Estimates for ideal, clean interfaces

Pm-3m TmAu(110) on Pm-3m CoGa(111); ML-r²SCAN+rVV10; work of separation 3.3 J/m²